Machine-learning estimates, not calculations

When Lu substituting for Hf paired with one Se atom in place of a host O atom at nearest-neighbour distance in polar orthorhombic HfO2 is calculated with surrogate HSE06, the binding energy (Fermi level at the conduction band's bottom) is 0.07 eV.